* SrHgSnSe4 in Ama2, No. 40: ML-r2SCAN+rVV10 shifted to the HSE06 gap long-wavelength birefringence 0.32
* VO(FeO4) in P4/n, No. 85: ML-r2SCAN+U+rVV10 shifted to the HSE06 gap long-wavelength birefringence 0.32
* LiTaF7 in P21/m, No. 11: ML-r2SCAN shifted to the HSE06 gap long-wavelength birefringence 0.215
* In2SnI8 in C2/m, No. 12: ML-r2SCAN+rVV10 shifted to the HSE06 gap long-wavelength birefringence 0.145
* K2WI5 in Cm: ML-r2SCAN+U+rVV10 shifted to the HSE06 gap long-wavelength birefringence 0.088
* C6H3Ag2BrO4S in P21/c: ML-r2SCAN+rVV10 shifted to the HSE06 gap long-wavelength birefringence 0.245
* VIBr in P21/m, No. 11: ML-r2SCAN+U+rVV10 shifted to the HSE06 gap long-wavelength birefringence 0.090
* Mo3Te2O7Br10 in P-1, No. 2: ML-r2SCAN+rVV10 shifted to the HSE06 gap long-wavelength birefringence 0.192